Estimates, from a fitted model

# ML-estimated thermal conductivity [W/(cm K)]; ML-estimated shear modulus μ [GPa]; ML-estimated Debye temperature Θ_D [K]; ML-estimated thermal expansion coefficient [ppm/°C]; ML-estimated volume per atom [Å³ per atom]
Be<sub>2</sub>SiGeP<sub>4</sub>: 0.352, 68, 590, 5.0, 16.95
P0.24RhSi0.76 [P213]: 0.119, 90, 420, 10.4, 13.11
TlGa<sub>2</sub>Se<sub>2</sub>: 0.0169, 16, 170, 14.7, 25.7
CaCl<sub>1.9</sub>F<sub>0.1</sub>: 0.0220, 14, 270, 22.9, 25.9
InB<sub>3</sub>As<sub>3</sub>P: 0.309, 80, 480, 5.3, 16.01
Mg<sub>2</sub>Si<sub>0.83</sub>Ge<sub>0.17</sub>: 0.0424, 48, 560, 13.3, 21.4
LiZnF<sub>3</sub> [Pm-3m]: 0.0414, 40, 470, 16.9, 10.30
Sc<sub>6</sub>TiSe<sub>2</sub>: 0.0330, 42, 350, 12.3, 21.0